Estimated by a model fitted to DFT

| compound | method | remark | work of separation [J m-2] |
|---|---|---|---|
| tantalum nitride (11-20) (P-6m2) deposited on orthorhombic yttrium fluoride (101) | surrogate r2SCAN+rVV10 | this method failed a lab check: work of separation | 0.96 |
| monoclinic hafnium trisulfide (001) deposited on cubic cadmium telluride (110) | surrogate r2SCAN+rVV10 | - | 0.18 |
| F-43m BeS(111)A on R-3m Bi2Se3(0001) | surrogate r2SCAN+rVV10 | - | 0.28 |
| body-centered cubic sodium(100) deposited on CsCl-type VTc(100) | surrogate r2SCAN+rVV10 | - | 1.35 |
| ζ-Fe2N-type ditungsten carbide (010) deposited on orthorhombic gadolinium aluminate (001) | surrogate r2SCAN+rVV10 | this method failed a lab check: work of separation | 2.62 |
| Pm-3m TiRe(100) on Fm-3m NbN(100) | surrogate r2SCAN+rVV10 | - | 6.7 |
| Fd-3m C(100) on Pa-3 MgTe2(100) | surrogate r2SCAN+rVV10 | - | 1.34 |
| cubic lanthanum antimonide (100) deposited on hexagonal Pt2Si3(0001) | surrogate r2SCAN+rVV10 | - | 1.91 |
| orthorhombic FeAl6(100) deposited on hexagonal rhenium(10-10) | surrogate r2SCAN+rVV10 | - | 3.87 |
| CoAl(110) on Mo2N(001) (anti-anatase structure) | surrogate r2SCAN+rVV10 | this method has passed no lab check, and failed one on pairs that react | 3.49 |
| orthorhombic V2B3(010) deposited on tetragonal thulium oxyiodide (001) | surrogate r2SCAN+rVV10 | this method failed a lab check: work of separation | 0.86 |
| I4/mmm TiAl3(112) on P212121 GeF2(100) | surrogate r2SCAN+rVV10 | this method failed a lab check: work of separation | 1.29 |
| hexagonal titanium(10-10) deposited on rutile-type iridium oxide (101) | surrogate r2SCAN+rVV10 | - | 7.1 |
| rhombohedral ferric oxide (0001) deposited on silica(101) (P41212) | surrogate r2SCAN+rVV10 | - | 2.21 |
| P63mc CdSe(11-20) on P6/mmm Li3N(10-10) | surrogate r2SCAN+rVV10 | - | 0.65 |
| L12 trinickel silicide (111) deposited on tetragonal barium triselenide (100) | surrogate r2SCAN+rVV10 | this method failed a lab check: work of separation | 1.83 |
| CaCu5-type YCo5(0001) deposited on cubic ceria(111) | surrogate r2SCAN+rVV10 | this method failed a lab check: work of separation | 2.24 |
| trigonal GST(0001) deposited on tetragonal Zr3GeO8(001) | surrogate r2SCAN+rVV10 | - | 0.33 |
| D0a Cu3Al(001) deposited on tetragonal thallium indium diselenide (110) | surrogate r2SCAN+rVV10 | this method failed a lab check: work of separation | 1.27 |
| orthorhombic scandium monogermanide (001) deposited on hexagonal close-packed osmium(0001) | surrogate r2SCAN+rVV10 | - | 3.39 |
| Ca(111) on Si-ended Mo5Si3(110) (W5Si3 structure) | surrogate r2SCAN+rVV10 | this method has passed no lab check, and failed one on pairs that react | 2.25 |
| hexagonal dihafnium sulfide (0001) deposited on B1 lithium fluoride (100) | surrogate r2SCAN+rVV10 | this method failed a lab check: work of separation | 0.58 |
| cubic gallium antimonide (100) deposited on defect chalcopyrite zinc indium telluride (100) | surrogate r2SCAN+rVV10 | - | 1.18 |
| Pm-3n V3Sb(100) on P4132 Nb3Al2C(100) | surrogate r2SCAN+rVV10 | - | 4.47 |